Estimates, from a fitted model

Columns: ML-estimated room-temperature thermal conductivity [W/(m K)]; ML-estimated formation enthalpy [eV per atom]; ML-estimated highest phonon frequency [cm⁻¹]
Li0.9Ti0.1CoSb (lithium titanium cobalt antimonide) [No. 216]: 3.70 -0.38 395
NdNiBi: 2.34 -0.79 163
Cd0.08V2Zn3.92O9 (cadmium vanadium zinc oxide): 2.25 -2.07 905
CeI3.99Br0.01O12 [No. 86]: 1.42 -0.89 847
PbGeS2: 0.84 -0.47 326
Sn0.9Sb0.1S2: 2.18 -0.47 363
Cu0.65Ga0.61Ge0.361As0.019S2: 1.92 -0.65 419
Rb5Gd3B4W6O31: 1.42 -2.65 1323
As0.1P0.9: 9.0 -0.04 490
BaTi3S7: 0.75 -1.66 425
SnGe0.97Si0.03: 8.0 0.00 298
CeBiSe2O: 0.82 -1.80 369
RuCrSb (ruthenium chromium antimonide): 6.5 -0.16 271
Cd1.11Mn0.04In1.7Sn0.15O4: 5.0 -1.74 643
Sc0.51Eu1.49Si2O7: 3.82 -3.43 1012
Zn0.9Mg0.1Te (zinc magnesium telluride): 4.86 -0.64 258
Cd0.96Be0.04Te (cadmium beryllium telluride): 2.80 -0.49 272
Ca2SiSe4: 1.64 -1.56 442
Au3SnTa7: 8.5 -0.11 228
MgAs (magnesium arsenide): 2.34 -0.59 302
Na3AgTe2: 0.91 -0.84 181
Sb2Pd3S2: 10.0 -0.47 319
Gd3SbS7 [No. 225]: 0.75 -1.69 365
Tl3AgGe2S6: 0.397 -0.41 422